Estimates, from a fitted model

Each compound, then its ML-estimated a lattice parameter [ångströms]
Fe₄Zn₃LaO₁₂ (Im3̄, no. 204) is 7.4
Co₃Si₀.₆₁In₁.₃₉S₂ (R3̄m, no. 166) is 5.48
P6/mmm Mo0.2Nb0.8Si2 is 4.60
AuCu₃O₂ (P4₁32, no. 213) is 5.22
P4/nmm Nd0.8Ce0.2SbTe is 4.40
NiNb₂Sr₃O₉ (P3̄m1, no. 164) is 5.39
Cu₀.₂Ni₀.₈Ag₂ (Fd3̄m, no. 227) is 4.85
Fd-3m ZnSc2S0.33Se3.67 is 11.0